A fitted model's guesses for materials that may not exist (not first-principles results)

## tetragonal C8H24O4P2S (space group P4_2/nmc)
ML-r²SCAN results
r2SCAN band gap without spin-orbit coupling: 4.90 eV

## triclinic C16H12BrMnN2O3S (space group P-1)
ML-r²SCAN results
r2SCAN band gap without spin-orbit coupling: 2.03 eV

## C18H14BrNO (space group P21)
ML-r²SCAN results
r2SCAN band gap without spin-orbit coupling: 2.97 eV

## rhombohedral Ga2NaKH8 (space group R-3m)
ML-r²SCAN results
r2SCAN band gap without spin-orbit coupling: 5.36 eV

## orthorhombic InNa3H6 (space group Cmc2_1)
ML-r²SCAN results
r2SCAN band gap without spin-orbit coupling: 3.35 eV

## orthorhombic Cd7Sb10 (space group Fdd2)
ML-r²SCAN results
r2SCAN band gap without spin-orbit coupling: 0.69 eV

## monoclinic SnBa5S6 (space group C2/m)
ML-r²SCAN results
r2SCAN band gap without spin-orbit coupling: 2.30 eV

## monoclinic Sn3I2O6Cl4 (space group C2/c)
ML-r²SCAN results
r2SCAN band gap without spin-orbit coupling: 2.79 eV

## monoclinic ZrAg2Se3 (space group C2/m)
ML-r²SCAN results
r2SCAN band gap without spin-orbit coupling: 1.03 eV

## RbGeClF2 (space group P21/m)
ML-r²SCAN results
r2SCAN band gap without spin-orbit coupling: 4.07 eV

## CsRbThBr6 (space group P-31c)
ML-r²SCAN results
r2SCAN band gap without spin-orbit coupling: 4.71 eV

## Fr2SnSb2S6 (space group P-3m1)
ML-r²SCAN results
r2SCAN band gap without spin-orbit coupling: 0.91 eV